Surrogate-model predictions

Formula	System	Functional	Migration barrier [eV]
4H-SiC	N–vacancy pair moving on the Si sublattice, q=-1	ML-predicted r²SCAN	6.31